Ni2Ga3 on InAlP2(110); ML-r²SCAN; γ_int: 1.06 J m-2
LaSi/diamond(110) contact; ML-r²SCAN; γ_int: 3.64 J m-2
Mo2C on H-terminated diamond(110); ML-r²SCAN; γ_int: 2.13 J m-2
Ti2AlN/BAs(001) contact; ML-r²SCAN; γ_int: -0.37 J m-2
TaPd2/SiGe(001) contact; ML-r²SCAN; γ_int: 0.13 J m-2
NbPd3/BP(110) contact; ML-r²SCAN; γ_int: 1.54 J m-2
Y/Ga2AsP(001) contact; ML-r²SCAN; γ_int: -3.70 J m-2
RhBi/Ge(111) contact; ML-r²SCAN; γ_int: 0.04 J m-2